Estimates from a network trained on simulations for real and hypothetical materials

The (111) surface of La3ScB [#221] was studied in an ML model of the study of adsorption in HSE06 (starting from r²SCAN's structures), where its DFT-HSE06 adsorption energy of atomic sulfur equals -3.7 eV.
Al21Cs6Sb2As [#99] was studied in ML-r2SCAN, where its incompressibility equals 30 GPa.